- In₀.₂₅Ga₀.₇₅As₀.₆₈₇₅P₀.₃₁₂₅–GaAs heterointerface, coherently strained to (001)-oriented ZnSe: ML-HSE06+SOC (remark: this method failed a lab check) conduction band offset ΔEc (positive if lower in In₀.₂₅Ga₀.₇₅As₀.₆₈₇₅P₀.₃₁₂₅) 0.07 eV
- K6CeU2Pd9Se18 [P21/c]: ML-r²SCAN enthalpy of formation -1.04 eV/atom
- Li7LaSn3Se13 [C2]: ML-r2SCAN+rVV10 shear modulus 15.8 GPa
- ScPd₃(111)/AgAlSe₂(110) stack: ML-r2SCAN+rVV10 with HSE06 band edges (remark: this method failed a lab check) n-SBH 0.68 eV